Estimated by a model fitted to DFT

- cubic RbCl(110)/orthorhombic Sr2Nb2O7(010): estimated r2SCAN+rVV10 work of separation 0.49 J/m²